# Approximate values from a learned model for real and hypothetical materials

[ML-r2SCAN meta-GGA] hexagonal Mo4AsPSe2S2 [P6_3/mmc]: Young's modulus E = 107 GPa